Output of a DFT surrogate for possibly hypothetical materials (not calculations):

With ML-DFT-r2SCAN, we obtain for Sr5Cu2Si2Ag (space group Pm) an Im ε_inter at ħω = 1 eV of 17.

With ML-DFT-r2SCAN, we obtain for Hf6ReIr5 (space group P2/m) an Im ε_inter at ħω = 1 eV of 25.

With ML-DFT-r2SCAN, we obtain for Y3Ga9Cu2 (space group Immm) an Im ε_inter at ħω = 1 eV of 41.

With ML-DFT-r2SCAN, we obtain for BaRuRhGe2 (space group I-4m2) an Im ε_inter at ħω = 1 eV of 16.

With ML-DFT-r2SCAN, we obtain for La2V3SiB8Pt2 (space group Pnma) an Im ε_inter at ħω = 1 eV of 32.

With ML-DFT-r2SCAN, we obtain for Zr2TiC3 (space group P-3m1) an Im ε_inter at ħω = 1 eV of 27.

Calculations on BaCo3Ge2 (space group Pbam) with ML-DFT-r2SCAN yield an Im ε_inter at ħω = 1 eV of 30.

With ML-DFT-r2SCAN, we obtain for BaMg5 (space group Cm) an Im ε_inter at ħω = 1 eV of 47.

With ML-DFT-r2SCAN, we obtain for Sc4Pt2Ga5 (space group P2/m) an Im ε_inter at ħω = 1 eV of 42.

With ML-DFT-r2SCAN, we obtain for Au2ZnAl (space group Cm) an Im ε_inter at ħω = 1 eV of 36.

With ML-DFT-r2SCAN, we obtain for Ca4Pt3Au (space group Pmm2) an Im ε_inter at ħω = 1 eV of 13.

With ML-DFT-r2SCAN, we obtain for Y7In5Ga3B (space group Cmm2) an Im ε_inter at ħω = 1 eV of 32.

Calculations on Sr3CaSb9As3Rh20 (space group R-3m) with ML-DFT-r2SCAN yield an Im ε_inter at ħω = 1 eV of 29.

With ML-DFT-r2SCAN, we obtain for LaCu6Au6 (space group P3m1) an Im ε_inter at ħω = 1 eV of 52.

Calculations on Hf2Zn10Ag3Pd6 (space group P-4) with ML-DFT-r2SCAN yield an Im ε_inter at ħω = 1 eV of 50.

With ML-DFT-r2SCAN, we obtain for Ag2Zr8Ga3 (space group Cmmm) an Im ε_inter at ħω = 1 eV of 39.